Machine-learning estimates, not calculations

ML-hybrid DFT (HSE06) predicts that C on O's site next to Fe on Al's site in alpha-Al2O3 (R-3c) has a binding energy (positive if they attract) (between neutral defects) of 1.19 eV.
ML-predicted hybrid DFT (HSE06) predicts that Hf on Ga's site next to interstitial Ga in wurtzite GaN (P63mc) has a binding energy (positive if they attract) (Hf_Ga(+1) + Ga_i(+1) + 2 e⁻ → Hf_Ga–Ga_i(0)) of 0.65 eV.
ML-estimated hybrid DFT (HSE06) gives the manganese–chromium complex (Mn(In)–Cr(i)) in bixbyite indium(III) oxide (Ia-3) a binding energy (positive if they attract) (Fermi level at mid-gap) of 0.4 eV.
ML-predicted hybrid DFT (HSE06) gives the cadmium–oxygen complex (Cd(Si)–O(i)) in α-quartz silicon dioxide a binding energy (positive if they attract) (between neutral defects) of 2.15 eV.
ML-hybrid DFT (HSE06) gives the carbon–zirconium complex (C(O)–Zr(Sc)) in C-type scandia a binding energy (positive if they attract) (C_O(+1) + Zr_Sc(+1) → C_O–Zr_Sc(+2)) of 0.02 eV.
ML-hybrid DFT (HSE06) predicts that the sulfur–vacancy complex (S(N)–V(N)) in sinoite (disilicon dinitride oxide) has a binding energy (positive if they attract) (S_N(+1) + v_N(-1) → S_N–v_N(0)) of 1.72 eV.
estimated hybrid DFT (HSE06) predicts that the iron–sodium complex (Fe(i)–Na(i)) in 2H-tungsten disulphide (P63/mmc) has a binding energy (positive if they attract) (Fe_i(0) + Na_i(+1) → Fe_i–Na_i(+1)) of 0.09 eV.
estimated hybrid DFT (HSE06) predicts that Al on Zn's site next to interstitial Ni in wurtzite ZnO (P63mc) has a binding energy (positive if they attract) (Al_Zn(+1) + Ni_i(0) → Al_Zn–Ni_i(+1)) of -0.07 eV.
estimated hybrid DFT (HSE06) predicts that the bismuth–iron complex (Bi(Si)–Fe(i)) in silicon (Si) has a binding energy (positive if they attract) (Bi_Si(+1) + Fe_i(0) → Bi_Si–Fe_i(+1)) of 0.03 eV.
ML-predicted hybrid DFT (HSE06) predicts that the lutetium–copper complex (Lu(Sn)–Cu(i)) in rutile stannic oxide (P42/mnm) has a binding energy (positive if they attract) (between neutral defects) of 3.01 eV.
surrogate hybrid DFT (HSE06) predicts that the titanium–hydrogen complex (Ti(Ge)–H(i)) in alpha-quartz germania (P3121) has a binding energy (positive if they attract) (between neutral defects) of 0.15 eV.
surrogate hybrid DFT (HSE06) predicts that the fluorine–scandium complex (F(C)–Sc(C)) in 4H-silicon carbide has a binding energy (positive if they attract) (F_C(+3) + Sc_C(+1) → F_C–Sc_C(+4)) of 0.35 eV.
ML-hybrid DFT (HSE06) predicts that the carbon–zirconium complex (C(Si)–Zr(Si)) in β-silicon nitride (P63/m) has a binding energy (positive if they attract) (C_Si(-2) + Zr_Si(-1) → C_Si–Zr_Si(-3)) of 1.38 eV.
ML-hybrid DFT (HSE06) predicts that N on O's site next to Ti on Zr's site in HfZrO4 (Pc) (an ordered alloy) has a binding energy (positive if they attract) (between neutral defects) of 0.3 eV.
ML-estimated hybrid DFT (HSE06) predicts that the nitrogen–manganese complex (N(F)–Mn(i)) in fluorite calcium fluoride has a binding energy (positive if they attract) (Fermi level at mid-gap) of 2.8 eV.
ML-predicted hybrid DFT (HSE06) predicts that an oxygen dopant on a phosphorus site paired with an interstitial vanadium atom in indium(III) phosphide (InP) has a binding energy (positive if they attract) (O_P(0) + vanadium_i(+1) → O_P–vanadium_i(+1)) of 0.78 eV.
ML-estimated hybrid DFT (HSE06) gives the rhenium–scandium complex (Re(Zn)–Sc(Zn)) in cubic zinc sulphide a binding energy (positive if they attract) (between neutral defects) of 0.87 eV.
estimated hybrid DFT (HSE06) gives the fluorine–silicon complex (F(N)–Si(B)) in h-boron nitride a binding energy (positive if they attract) (F_N(+2) + Si_B(+1) → F_N–Si_B(+3)) of -1.57 eV.
surrogate hybrid DFT (HSE06) gives the titanium–lithium complex (Ti(Cu)–Li(i)) in cuprite (copper(I) oxide) a binding energy (positive if they attract) (Ti_Cu(+1) + Li_i(0) → Ti_Cu–Li_i(+1)) of 0.12 eV.
estimated hybrid DFT (HSE06) predicts that the tin–tungsten complex (Sn(La)–W(La)) in hexagonal lanthana has a binding energy (positive if they attract) (between neutral defects) of 1.85 eV.
surrogate hybrid DFT (HSE06) predicts that the tantalum–vacancy complex (Ta(Si)–V(Si)) in hafnon (hafnium orthosilicate) has a binding energy (positive if they attract) (Ta_Si(0) + v_Si(-4) → Ta_Si–v_Si(-4)) of 0.52 eV.
ML-estimated hybrid DFT (HSE06) gives the chlorine–lanthanum complex (Cl(O)–La(Ga)) in beta-gallium(III) oxide a binding energy (positive if they attract) (Cl_O(+1) + La_Ga(0) → Cl_O–La_Ga(+1)) of 0 eV.
surrogate hybrid DFT (HSE06) gives the magnesium–chlorine complex (Mg(Y)–Cl(i)) in bixbyite yttria a binding energy (positive if they attract) (Mg_Y(0) + Cl_i(+1) → Mg_Y–Cl_i(+1)) of 1.13 eV.
ML-hybrid DFT (HSE06) gives the molybdenum–tin complex (Mo(Al)–Sn(Al)) in aluminum arsenide (AlAs) a binding energy (positive if they attract) (Fermi level at the conduction band's bottom) of 0.39 eV.